Learned estimates of DFT results for materials that may not exist:

Q: What does ML-HSE06 give for the (0001) facet of rhombohedral Ba6Sc2W3O18 (R-3m, no. 166) (from the bulk band edges)?
A: The IP is 5.7 eV.

Q: What does ML-r2SCAN give for the (10-11) facet of rhombohedral Ca2Zr7O16 (R-3, no. 148) (from the bulk band edges)?
A: The IP is 6.8 eV.